- scandium vanadium telluride Sc2VTe4 (#156): ML-r²SCAN sum of IR intensities 2251 km/mol